Estimated by a model fitted to DFT

diamond cubic Si (space group No. 227), (Cuᵢ + Crᵢ) complex | ML-predicted HSE06 (remark: shallow levels aren't counted) | donor ionization energy (1+/0) 0.07 eV
β-Si₃N₄ (space group No. 176), (Hᵢ + Se(N)) complex | ML-HSE06 | binding energy of the complex (energy cost of separating the pair) for Se(N)¹⁺ + Hᵢ¹⁺ ⇌ (Se(N)–Hᵢ)²⁺ -0.66 eV